Surrogate-model predictions for materials that may not exist.

[ML-r2SCAN+rVV10] orthorhombic W₂C(010) on top of cubic VN(100): smallest cross-interface atomic separation = 2.02 Å